Surrogate-model predictions

crystal	functional	remark	result
P42/mnm MnF2(100) on Pnma Ca3SiO(001)	estimated r2SCAN+rVV10	-	work of separation (WoS) 1.68 J m-2
P4/nmm Ta2Se(001) on R-3m ScAlCO(01-12)	estimated r2SCAN+rVV10	this method failed a lab check: work of separation	work of separation (WoS) 0.55 J m-2
Sr3Sn2O7 (100)/CdSnP2 (100) stack	estimated r2SCAN+rVV10	-	work of separation (WoS) 0.73 J m-2
Cmcm Y3Ge4(001) on I4/mmm K2HgO2(110)	estimated r2SCAN+rVV10	this method failed a lab check: work of separation	work of separation (WoS) 1.69 J m-2
Mg (10-10)/Er (0001) stack	estimated r2SCAN+rVV10	-	work of separation (WoS) 1.94 J m-2
CrSb (0001)/Co2FeAl (110) stack	estimated r2SCAN+rVV10	-	work of separation (WoS) 2.93 J m-2
film of Ni (001) on Mo2B (101)	estimated r2SCAN+rVV10	this method has passed no lab check, and failed one on pairs that react	interfacial cleavage energy 4.72 J m-2
GdVO4 (100)/SrNiF6 (10-10) stack	estimated r2SCAN+rVV10	-	work of separation (WoS) 1.05 J m-2